Throughout this document, values are a machine-learned model's estimates of what the named functional would produce, not calculations or measurements. Some random noise has been added.

Density functional theory with surrogate HSE06 puts the pair binding energy (energy of the isolated neutral defects minus that of the neutral pair) for Au at a site normally held by Si as a nearest neighbour of Li on the Si sublattice in SiC (F-43m) at 0.96 eV.
The surrogate HSE06 value of the neutral complex binding energy for interstitial Nb with Cu at an interstitial site as its nearest neighbour in ZnTe is 0.6 eV.
At the surrogate r2SCAN level, the dopant segregation energy (best interface site relative to the semiconductor interior, negative if the interface is preferred) for the ZrGe2/Ge(001) interface with a substitutional As atom (remark: an idealized interface) is -1.3 eV.
For reference, the surrogate r2SCAN energy of segregation (dopant at the optimal interface site minus dopant in the semiconductor) for substitutional Al on the Si site at the interface of Si(001) with an overlayer of amorphous HfTiO4 (remark: an idealized interface; a learned potential made the glass) is -0.89 eV.
For reference, the surrogate r2SCAN bulk-to-interface transfer energy (dopant energy at the best interface site minus that in the semiconductor) for Te occupying one Ge site at the boundary between Ge(110) and a film of Yb (remark: an idealized interface) is about -3.4 eV.
In this work, the neutral-pair binding energy for a complex of a single Cl interstitial and interstitial Pt at nearest-neighbour separation in GaN (P63mc) at the surrogate HSE06 level is 2.5 eV.
For reference, the surrogate HSE06 complex binding energy (sum of the two neutral formation energies minus that of the neutral pair) for B at an interstitial site and a single Ga atom replacing Zn on neighbouring sites in zinc-blende ZnS is 1.5 eV.
With exchange and correlation described by surrogate r2SCAN, the separation energy per unit area (after relaxation, impurity kept on the side that minimizes the energy) for the In(101)-on-4H-type SiC(11-20) interface carrying C at a coverage of 0.42 ML (remark: not checked against measurements) is 1.3 J/m².
The surrogate HSE06 result for the defect binding energy (pair and separate parts all uncharged, positive means bound) of one Y atom in place of a host Si atom and a single H atom replacing Ge on neighbouring sites in SiGe (F-43m) is 2.9 eV.
